* C10H12Lu2O6SZn [No. 15]: ML-r2SCAN+rVV10 hole effective mass 5.6 m0
* Li2HgNb4O12 [P1]: ML-r²SCAN (remark: without LO-TO splitting) highest Γ-point phonon frequency 916 cm^-1
* monolayer TiS3 on VN(100): ML-r2SCAN+rVV10 with HSE06 band edges (remark: this method failed a lab check) n-type SBH 0.11 eV
* monolayer h-BN on As(0001): ML-r2SCAN+rVV10 with HSE06 band edges (remark: this method failed a lab check) n-type SBH 3.28 eV
* Ba2SrC6F5 [No. 194]: ML-r²SCAN shear elastic modulus 55 GPa
* Ge/Si0.6875Ge0.1875Sn0.125 heterojunction on Si(110): ML-HSE06 + SOC (remark: this method failed a lab check) CBO (second layer relative to the first layer) -0.32 eV
* CsBiO2(010) surface [No. 15]: ML-r2SCAN+rVV10 valence band maximum below the vacuum level 3.74 eV
* KY(NH2)4 [No. 15]: ML-r²SCAN hole effective mass 5.2 m0
* LiScAlAgSe4 [No. 122], antisite Al on the Se sublattice (AlSe): ML-r2SCAN+rVV10 with HSE06 band edges (remark: further charges may be stable) (+/0) defect level above the top of the valence band 1.55 eV
* PtSn4/c-BN (001) Schottky junction: ML-r²SCAN interface energy E_int 4.66 J m-2
* ZnRh2Se4 [No. 227], interstitial H atom (H_i): ML-DD-RSH-CAM (remark: further charges may be stable) (+/0) defect level above the top of the valence band 0.85 eV
* magnesium molybdate(31-4) surface [No. 15]: an ML model of the study of adsorption in HSE06+D4 (starting from r2SCAN's structures) HSE06-D4 adsorption energy of OH 1.95 eV
* crystalline Be3RuC4 on amorphous ZrO2 with 2 O/nm² between them: ML-r²SCAN (remark: a learned potential made the glass; this method failed a lab check) WF_eff 3.80 eV
* V on InGaP2(001): ML-r²SCAN interface energy E_int -0.53 J m-2
* Ga3ZrN4(210) surface [No. 221]: ML-r²SCAN surface energy γ 0.60 J m-2
* Cu4Sb3Te5 [No. 146]: ML-r²SCAN ρ(300 K) 66 μΩ cm
* OsGe4O4Cl2 [No. 15]: ML-r2SCAN+rVV10 predicted band gap E_g 2.52 eV
* ScPdSi [No. 107]: ML-r²SCAN plasma frequency 4.01 eV
* CoZn13/AlGaN2 (0001) Schottky junction: ML-r2SCAN with HSE06 band edges (remark: this method failed a lab check) n-type SBH 1.75 eV
* TlHgSe(110) surface [No. 12]: ML-r²SCAN surface energy γ 0.16 J m-2
* BaSr2Ca2GeS6 [No. 4]: ML-r²SCAN electronic part of the relative permittivity (ε_el) 5.05
* β-Al1.25In0.25Ga0.5O3/β-Al0.5In0.25Ga1.25O3 heterojunction on β-Ga2O3(010): an ML model of a dielectric-dependent hybrid + SOC (remark: this method failed a lab check) CBO (second layer relative to the first layer) -0.52 eV
* MnLa2GeO6 [R3]: ML-r2SCAN+U predicted band gap E_g 3.12 eV
* amorphous MgO-doped SiO2 (9 mol% MgO): ML-HSE06 (remark: a learned potential made the glass) predicted bandgap with tail states 5.93 eV